Formula; Space group; Theory; Result
Bi2Nd2O12SrTa2; No. 2; ML-r2SCAN shifted to the HSE06 gap; zero-frequency electronic refractive index 2.17
AcKMo2O8; No. 15; ML-r2SCAN with spin–orbit coupling; bandgap (r2SCAN, SOC included) 4.09 eV